Surrogate-model predictions

With ML-HSE06, we obtain for Cu on B's site next to a vacancy of B in c-BN an association energy (isolated defects minus complex) for Cu_B^- + Va_B^0 ⇌ (Cu_B-Va_B)^- of 1.46 eV. Calculations on the (I_N + Ge_Ga) complex in wurtzite GaN (space group P6_3mc) with ML-predicted HSE06 yield an association energy (isolated defects minus complex) for neutral pair from neutral constituents of 0.36 eV. Calculations on the (Ca_In + Ag_Ga) complex in CuAu-type In0.5Ga0.5As (an ordered alloy) with ML-estimated HSE06 (remark: shallow levels aren't counted) yield an ε(-/0) − E_v of 0.11 eV. Calculations on the (Zn_Ge + Sr_Ge) complex in argutite (GeO2) with surrogate HSE06 yield an association energy (isolated defects minus complex) for Sr_Ge^0 + Zn_Ge^- ⇌ (Sr_Ge-Zn_Ge)^- of 1.27 eV. Calculations on interstitial chromium diffusion in rhombohedral LaAlO3 (net charge 0) with ML-predicted r2SCAN yield a migration barrier of 1.57 eV. Calculations on the (Sr_Hf + Si_O) complex in ferroelectric orthorhombic HfO2 with ML-estimated HSE06 (remark: shallow levels aren't counted) yield an ε(0/2+) − E_v of 3.2 eV. Calculations on the (S_C + S_C) complex in 4H-SiC (space group P6_3mc) with ML-predicted HSE06 yield an association energy (isolated defects minus complex) for S_C^2+ + S_C^2+ ⇌ (S_C-S_C)^4+ of -1.84 eV. With ML-estimated r2SCAN, we obtain for Bi migration by the vacancy mechanism in Ni (space group Fm-3m) (fcc, on Ni's site, paired with a vacancy of Ni) a migration barrier of 1.43 eV.